# Output of a DFT surrogate for known or invented materials (not simulated directly)

When orthorhombic Na₂AlGaCu₄ [Cmm2] is calculated with ML-HSE06, the estimated E_gap is 0.00 eV.
When the Pt (001)/Hf-terminated aluminium diboride-type HfB₂ (0001) interface is calculated with ML-r2SCAN+rVV10 (remark: this method failed a lab check), the work of separation is 6.35 J/m².
When a-S₀.₆₆Te₀.₁₂As₀.₁₁Sb₀.₁₁ is calculated with ML-r2SCAN+D3 (remark: a learned potential made the glass), the formation energy E_f is -0.01 eV/atom.
We ran ML-r²SCAN on hexagonal Fe₃Co₃Ga₂B [P6̄2m] and found that its B_0 is 176 GPa.
When P4/nmm NdOBr(001) on Fm-3m Al(111) is calculated with ML-r2SCAN+rVV10 (remark: this method failed a lab check), the work of separation is 0.34 J/m².
We ran ML-r²SCAN on cubic LaPdSb [F4̄3m] (remark: without LO-TO splitting) and found that its highest phonon wavenumber at q = 0 (without LO–TO splitting) is 140 cm-1.
When a Mg-for-Ni substitution in rhombohedral RbNi₂Se₃ [R3̄m] is calculated with ML-HSE06 (remark: further charges may be stable), the (−1/0) CTL above the VBM is 1.08 eV.
We ran ML-r2SCAN+U on tetragonal CaNi(SeO₄)₂ [I4̄m2] and found that its m_h* is 5.7 m₀.
When the (110) surface plane of orthorhombic SnBi₂ [Pnnm] is calculated with ML-r²SCAN, the workfunction is 4.11 eV.
We ran ML-r2SCAN with HSE06 band edges on the Ni₅Ga₃/Si (111) interface (remark: this method failed a lab check) and found that its E_c − E_F at the interface is 0.55 eV.
We ran ML-r2SCAN and HSE06 on KCa(CO3)F [Pmc21] and found that its static dielectric constant κ is 6.8.
When monoclinic BiPSe₃ [P2₁/m] is calculated with ML-r2SCAN+rVV10, the electron effective mass m* is 0.31 m₀.
When S migration by the interstitial mechanism in Zn4TeS3 [P-43m] (path: the easiest) is calculated with ML-r2SCAN on a learned potential's paths, the diffusion energy barrier is 0.57 eV.
When NiS (022̄1) [R3m]/MgCl₂ (0001) [P3̄m1] is calculated with ML-r2SCAN+rVV10 (remark: this method failed a lab check), the work of separation is 0.22 J/m².
When Ca16W15VO48 [P-1] is calculated with ML-r2SCANh, the estimated E_gap is 1.04 eV.
When YMg (110) [Pm3̄m]/Ti (101̄1) [P6₃/mmc], coincidence cell 4 is calculated with ML-r2SCAN+rVV10 (remark: this method failed a lab check), the work of separation is 2.75 J/m².
We ran ML-r2SCAN with HSE06 band edges on La2Sn5 on β-Ga2O3(001) (remark: this method failed a lab check) and found that its E_c − E_F at the interface is 0.13 eV.
When tetragonal La₂MgSi₂ [P4/mmm] is calculated with ML-PBEsol, the ΔH_f is -0.64 eV/atom.
We ran ML-r²SCAN on triclinic Sr₅Cu₆O₈ [P1] and found that its optical dielectric constant is 4.55.
We ran ML-r²SCAN on a dilute solid solution of hafnium in Mo and found that its solution enthalpy referenced to the pure solute element is -0.46 eV.
We ran ML-r²SCAN on monoclinic Pb₂Pd(SeO₃)₂Au₂ [P2₁/c] and found that its m_h* is 2.00 m₀.
We ran ML-r2SCAN+rVV10 on a-P₀.₄₇Y₀.₃Mg₀.₂₃O₁.₈₅ (remark: a learned potential made the glass) and found that its Young's modulus is 80 GPa.
When rhombohedral Rb₂NpPaCl₁₂ [R3̄] is calculated with ML-r2SCAN+rVV10, the electron effective mass m* is 16.5 m₀.
When bilayer LiTaCl6 is calculated with ML-r2SCAN+rVV10 (remark: this method failed a lab check), the work of separation is 0.212 J/m².